(103)-oriented Ta₃Pd₂B surface in Cmcm, no. 63
functional: ML-DFT (r2SCAN)
surface energy: 2.47 J m⁻²

Zn2TeSe in P-4m2
functional: ML-HSE06+D3
estimated energy gap: 1.98 eV

amorphous P₃₄.₆O₂₃.₆N₄₁.₉
functional: ML-r²SCAN with HSE06's shift
remark: a learned potential made the glass; this method failed a lab check
estimated Tauc-plot optical bandgap: 5.18 eV

(221)-oriented Eu₃CaO surface in Pm-3m, no. 221
functional: ML-r²SCAN+rVV10
vacuum work function: 2.75 eV

FeCo₃Cu₂Pd₈Rh in Pm-3m, no. 221
functional: ML-DFT (r2SCAN)
ħω_p: 5.12 eV

IrTe₂/1L-PtSe₂ contact
functional: ML-r²SCAN+rVV10
unrelaxed W_sep: 0.38 J m⁻²

Zn₄O₃Se in P-43m, no. 215, zinc vacancy hopping, ion charge: 2, path: the easiest
functional: ML-HSE06 on a learned potential's paths
migration barrier: 0.85 eV

CdN₂ in C2/c, no. 15
functional: ML-DFT (r2SCAN)
ε(0): 10.5